ML estimates for real and hypothetical materials (not calculations):

When a (11-20)-oriented InSb surface in P63mc is calculated with ML-r2SCAN meta-GGA, the ionization energy is 4.77 eV.

We ran ML-HSE06 hybrid DFT on GaCr3GeTe8 in R3m and found that its predicted band gap is 0.00 eV.

When the Ru interstitial in Na6Ca3AlAs3P2 in P63/m (in the growth regime where the defect forms most readily) is calculated with ML-r²SCAN with HSE06 band edges (remark: further charges may be stable), the formation energy with Fermi level in mid gap is 2.41 eV.

When a LaSb(100) (Fm-3m)/GaSb(100) (F-43m) stack is calculated with ML-r²SCAN+rVV10 (remark: this method failed a lab check), the work of separation is 1.02 J/m².